Estimates, from a fitted model

For each compound: ML-estimated optical refractive index; ML-estimated melting point T_m [K]; ML-estimated formation enthalpy [eV atom⁻¹]; ML-estimated bulk modulus K [gigapascals]
Dy2O4Tb (Pnma, orthorhombic): 1.99, 2464, -3.82, 145
Br2Sr2(SeO4)3: 1.71, 938, -1.42, 42.9
bismuth europium sulfide (Bi2Eu4S9) (Pbam, orthorhombic): 3.06, 1511, -1.57, 60
MnSiAg2As3Se11: 3.22, 791, -0.28, 32.6
CdIBr: 2.14, 772, -0.88, 18.6
KSiPO5: 1.57, 1316, -2.82, 76
K3TeO4F: 1.56, 1180, -1.97, 34.3
barium platinum oxide (Ba2PtO3): 2.33, 1993, -2.26, 103
cesium barium bromide (Cs4BaBr6): 1.68, 950, -2.24, 14.9
KFe6BiW2O17: 2.41, 1407, -1.85, 143
Zn2GeH2Se5 (Imm2, orthorhombic): 2.42, 867, -0.47, 32.4
La4Si3O12 (I-43d): 1.87, 2098, -3.64, 122
Na0.95Cu0.05FeMo2O8: 1.98, 1226, -1.95, 50
lanthanum terbium nickel oxide (LaTb3NiO7): 2.11, 2338, -3.35, 152
BaB2(GeO4)2: 1.71, 1516, -2.54, 78
copper mercury oxide (Cu2HgO4): 2.94, 996, -0.54, 92